A fitted model's guesses for known or invented materials

At the ML-r2SCAN meta-GGA level, orthorhombic Na2AgAlAs2 [Ibam, #72] shows a mean lattice thermal conductivity with one isotope of each element at 300 K by the Boltzmann equation in r2SCAN of 1.01 W/(m K). At the ML-r2SCAN+rVV10 level, LiLu2CuSe4 [Pmc21] (at 300 K) shows an isotopically pure lattice thermal conductivity of 2.53 W/(m K). According to ML-r2SCAN meta-GGA, Ac2ZrP2N6 [R-3m] (at 300 K) has an isotopically pure lattice thermal conductivity of 4.6 W/(m K). According to ML-r2SCAN meta-GGA, orthorhombic NaRa3Ge5Ta3O21 [Cmc2_1, #36] has a mean lattice thermal conductivity with one isotope of each element at 300 K by the Boltzmann equation in r2SCAN of 1.50 W/(m K). At the ML-r2SCAN+U level, cubic Ni4TiSiO8 [F-43m, #216] (at 300 K) shows an isotopically pure lattice thermal conductivity of 24.5 W/(m K). At the ML-r2SCAN+rVV10 level, orthorhombic K2AgNbTe4 [Fddd, #70] (at 300 K) shows an isotopically pure lattice thermal conductivity of 0.39 W/(m K). According to ML-r2SCAN meta-GGA, Cu2TiO3 [Cmc21] (at 300 K) has an isotopically pure lattice thermal conductivity of 1.91 W/(m K). According to ML-r2SCAN+U, ZnGe3F8 [C222] (at 300 K) has an isotopically pure lattice thermal conductivity of 0.76 W/(m K).